All results below come from a machine-learned surrogate that estimates what the named method would give; none is a calculation or measurement. Some random noise has been added.

The pair dissociation energy (energy needed to split the neutral pair into isolated neutral defects) obtained with ML-predicted HSE06 for a pair of adjacent defects in tetragonal SrTiO3 comprising Si on the Sr sublattice and Pt substituting for Sr is 0.72 eV.
[ML-predicted HSE06] The binding energy (drop in energy from two distant neutral defects to one neutral pair) for the 1NN complex of the Ge_Si substitutional defect with the Mn_i defect in Si is about 0.3 eV.
[ML-predicted HSE06] The neutral-state binding energy for the 1NN complex of Au on the W sublattice with a single Be atom replacing W in bulk 2H-WS2 is 1.5 eV.
The value we adopt for the ML-predicted r2SCAN relaxed work of adhesion of Au(111) in contact with Ti-ended Ti2SC(0001) (211 MAX structure) across an interface containing 0.89 ML of N (remark: not checked against measurements) is 0.20 J/m2.
The relaxed work of separation (impurity left on the energetically preferred surface) obtained with ML-predicted r2SCAN for CrB-type NbB(010) covered first with a sheet density of 9.6e14 F atoms per cm² and then with In(101) (remark: not checked against measurements) is 0.5 J/m2.
According to ML-predicted HSE06, the interstitial trapping energy for a monovacancy with one In substituted in its first shell in germanium with an interstitial C atom attached (remark: all defects neutral) equals 4.2 eV.
For the binding energy of the Al interstitial and Se substituting for O in adjacent positions in the bixbyite Y2O3 lattice (remark: all defects neutral), ML-predicted HSE06 yields 0.5 eV.
In the ML-predicted r2SCAN description of ZrO2(101) (tetragonal zirconia structure) coated with W(110), with H at 7.3 atoms per nm² at the boundary (remark: not checked against measurements), the relaxed work of separation (cost per unit area of detaching the film, with the impurity on the more favourable face) is 1.0 J/m².
ML-predicted r2SCAN+rVV10 work of separation after relaxation for the Ir(111)/GeO2(0001) (quartz structure) interface after the addition of 13.1 atoms of F per square nanometre (remark: this method failed a lab check: a work of adhesion's change between two substrates): 0.3 J/m2.
ML-predicted r2SCAN segregation energy (energy change on moving the dopant from inside the semiconductor to its most stable interface site) for the Ge_Si substitutional defect at the plane of contact between Yb and Si(001) (remark: an idealized interface): about -0.01 eV.
The predicted relaxed interfacial work of separation for an interface holding 7.6e14 Al atoms per square centimetre between Mo(110) and Y2Si2O7(110) (thortveitite structure) (remark: this method failed a lab check: a work of adhesion's change between two substrates), using ML-predicted r2SCAN+rVV10, is about 1.23 J/m².
The table lists the ML-predicted HSE06 complex binding energy (sum of the two neutral formation energies minus that of the neutral pair) for the 1NN complex of substitutional Fe on the Y site with a single Cu interstitial in bixbyite Y2O3 as 1.63 eV.
Property: binding energy (neutral pair relative to its separate neutral parts, positive if bound); system: the Nb_Ga substitutional defect and the Zr_i defect in adjacent positions in the GaAs (F-43m) lattice; ML-predicted HSE06 value: about 1.5 eV.
For the Sn-on-Si substitution at the buried interface of RuO2 (rutile type)-covered Si(110) (remark: an idealized interface), the segregation energy (final minus initial energy as the dopant leaves the semiconductor interior for the best interface site) at the ML-predicted r2SCAN level of theory is -0.4 eV.
For an overlayer of Cr(110) on Fe2P-type Pd2Si(10-11) with Cl at an areal density of 7.0 nm^-2 at the buried interface (remark: this method has passed no lab check, and failed one on pairs that react), the film-substrate work of separation (including relaxation, with the impurity remaining on the surface where it is more stable) expected from ML-predicted r2SCAN+rVV10 is 0.3 J/m2.
Using ML-predicted HSE06, we find that the binding energy (drop in energy from two distant neutral defects to one neutral pair) for a single Bi atom replacing O paired with the C_Cu substitutional defect at nearest-neighbour distance in Cu2O (Pn-3m) is 0.4 eV.
The interface segregation energy (referenced to the dopant inside the semiconductor, negative if the best interface site attracts it) obtained with ML-predicted r2SCAN for an interface between Ni3Sb (relaxed from COD 1537947) and Si(001) containing one Ru atom in an interstitial position (remark: an idealized interface) is -2.2 eV.
Method: ML-predicted r2SCAN; property: relaxed work of separation (cost per unit area of detaching the film, with the impurity on the more favourable face); structure: an overlayer of Sn(100) on TiSi2(001) (C54 structure) with N at a coverage of 1.00 ML at the buried interface (remark: not checked against measurements); value: about 0.2 J/m2.
